Estimates, from a fitted model

Table. ML-estimated E_g [electronvolts].
dysprosium molybdenum tungsten oxide Dy2Mo1.88W0.12O7 = 0.35
terbium magnesium nitride TbMg3N3 = 2.8
Rb2SCl6 = 2.6
Ba2LaScTe5 = 1.2
Te2MoSe7 = 1.1
Cs3Bi0.3Sb1.7Br9 = 2.5
GaTi4Se8 = 0.21
bismuth titanium sulfide Bi12TiS20 = 1.2
AsPbS (P21/c) = 0.8
lanthanum gadolinium sulfide La0.3Gd1.7S3 = 2.2
Rb2AgBr2I = 3.3
Li0.54Zn0.5Ge1.46Ga0.5N3 = 3.4
Cs4HgSe2Te2HS0.5 (P21/c) = 1.7
TaZn2SiNO5 = 3.9
Sb2S5 = 1.9
K1.6Na0.4As4S7 = 2.2